Within ML-r2SCAN, IrNb3(AsO4)6 (space group R3, no. 146) is found to have an inverse volume compressibility of 49 GPa.
La2ZnGa2 (space group C2/m) was studied in ML-r2SCAN, where its inverse volume compressibility equals 56 GPa.
La6Cu6O17 (space group P312, no. 149) was studied in ML-r2SCAN, where its inverse volume compressibility equals 137 GPa.
ScMgRh4Al2 (space group P4/mmm) was studied in ML-r2SCAN, where its inverse volume compressibility equals 174 GPa.